| crystal | symmetry | theory | static refractive index n(0) |
|---|---|---|---|
| sillenite Bi25FeO40 | P23 | ML-r2SCAN+U shifted to the HSE06 gap | 2.33 |
| BiSnF5 | Pc | ML-r2SCAN shifted to the HSE06 gap+SOC | 1.84 |
| monoclinic K3Ca3Zn2FeB2O11 | P2_1/c | ML-r2SCAN shifted to the HSE06 gap | 1.74 |
| rhombohedral Cs3EuCu2I7 | R3 | ML-r2SCAN+rVV10 shifted to the HSE06 gap | 1.86 |
| orthorhombic Gd2H2BrCl3 | Pna2_1 | ML-r2SCAN+rVV10 shifted to the HSE06 gap | 1.94 |
| triclinic Rb2CeCl4F2 | P-1 | ML-r2SCAN+rVV10 shifted to the HSE06 gap | 1.67 |
| orthorhombic Mn5V4Zn3O12 | Immm | ML-r2SCAN+U shifted to the HSE06 gap | 2.17 |
| monoclinic Ba2ZrVS6 | C2/m | ML-r2SCAN shifted to the HSE06 gap | 3.07 |
| monoclinic Sr8In6S17 | C2/m | ML-r2SCAN shifted to the HSE06 gap | 2.19 |
| tetragonal FrRb2Ga9 | I-4m2 | ML-r2SCAN shifted to the HSE06 gap | 4.87 |
| cubic Li6PoH2Se | Pm-3m | ML-r2SCAN shifted to the HSE06 gap | 2.30 |
| tetragonal Tl2NaNbTe4 | I-42m | ML-r2SCAN+rVV10 shifted to the HSE06 gap | 3.14 |